Surrogate-model predictions

Task: estimate the ML-estimated r²SCAN+rVV10 result for a ZrB₂(0001) [P6/mmm]/Rb₂S(110) [Fm-3m] stack (remark: this method failed a lab check: work of separation).
Answer: work of separation W_sep 1.15 J/m2

Task: estimate the ML-estimated r²SCAN+rVV10 result for a Pt₂Si(100) [I4/mmm]/TaRu(110) [P4/mmm] stack.
Answer: work of separation W_sep 4.19 J/m2

Q: What does ML-estimated r²SCAN+rVV10 give for I4/mcm Pt3Ge(101) on P63/mmc MoSe2(0001) (remark: this method failed a lab check: work of separation)?
A: The work of separation W_sep is 1.1 J/m2.

Q: What does ML-estimated r²SCAN+rVV10 give for Ca(111) on Si2N2O(010) (sinoite structure) (remark: this method failed its lab check)?
A: The work of separation W_sep is 2.46 J/m2.

Task: estimate the ML-estimated r²SCAN+rVV10 result for an In(101) [I4/mmm]/Ba₃SnO(111) [Pm-3m] stack.
Answer: work of separation W_sep 1.39 J/m2

Q: What does ML-estimated r²SCAN+rVV10 give for a K₂PtS₂(001) [Immm]/Sr₃P₂O₈(0001) [R-3m] stack?
A: The work of separation W_sep is 0.57 J/m2.

Q: What does ML-estimated r²SCAN+rVV10 give for Pm-3m RuAl(100) on Pm-3n V3Sb(100)?
A: The work of separation W_sep is 5.64 J/m2.

Task: estimate the ML-estimated r²SCAN+rVV10 result for a TaB(111) [Cmcm]/CoAl(100) [Pm-3m] stack.
Answer: work of separation W_sep 6.22 J/m2

Task: estimate the ML-estimated r²SCAN+rVV10 result for a NiAs(10-10) [P6₃/mmc]/SiO₂(10-10) [P3₂21] stack (remark: this method failed a lab check: work of separation).
Answer: work of separation W_sep 1.51 J/m2

Task: estimate the ML-estimated r²SCAN+rVV10 result for a Ti₂GaN(0001) [P6₃/mmc]/MgPd(110) [Pm-3m] stack.
Answer: work of separation W_sep 3.72 J/m2

Q: What does ML-estimated r²SCAN+rVV10 give for an YNi₂(111) [Fd-3m]/TiRe(111) [Pm-3m] stack?
A: The work of separation W_sep is 3.8 J/m2.

Task: estimate the ML-estimated r²SCAN+rVV10 result for P63/mmc Os(0001) on I4/mcm Ir3Si(001).
Answer: work of separation W_sep 5.74 J/m2

Task: estimate the ML-estimated r²SCAN+rVV10 result for Pm-3m NiAl(110) on P63/mcm Ta5N6(0001).
Answer: work of separation W_sep 2.62 J/m2

Task: estimate the ML-estimated r²SCAN+rVV10 result for a Pt₃Te₄(0001) [R-3m]/ZrTe₂(0001) [P-3m1] stack.
Answer: work of separation W_sep 0.44 J/m2

Q: What does ML-estimated r²SCAN+rVV10 give for a Ni(110) [Fm-3m]/AgBr(111) [Fm-3m] stack (remark: this method failed a lab check: work of separation)?
A: The work of separation W_sep is 1.65 J/m2.

Task: estimate the ML-estimated r²SCAN+rVV10 result for an Au(111)/Ti-terminated Ti₅Si₃(10−11) stack (remark: this method has passed no lab check, and failed one on pairs that react).
Answer: work of separation W_sep 3.2 J/m2